# Approximate values from a learned model for materials that may not exist

When PbCa<sub>16</sub>Ba<sub>3</sub>S<sub>20</sub> [R3, No. 146] is calculated with ML-r²SCAN+rVV10, the E<sub>form</sub> is -2.34 eV/atom.

We ran ML-r²SCAN+U+rVV10 on VHg<sub>2</sub>O<sub>6</sub> [Pbcn, No. 60] and found that its E<sub>form</sub> is -0.97 eV/atom.